{"formula": "Na₂YInSe₄(10-1)", "sg": "P2/c, No. 13", "xc": "ML-r2SCAN meta-GGA", "ionization potential [eV]": 5.4}
{"formula": "BaCa(CO3)F2", "sg": "Pbcm", "case": "neutral F vacancy, F-rich", "xc": "ML-r2SCAN meta-GGA", "formation energy E_f [eV]": 6.6}
{"formula": "LiCoPO4", "sg": "Pm", "xc": "ML-GW (G0W0 from r2SCAN)", "predicted band-gap energy [eV]": 4.9}
{"formula": "Sc₃Ru₃BP₂", "sg": "P-62m, No. 189", "xc": "ML-r2SCAN meta-GGA", "bulk elastic modulus [GPa]": 188}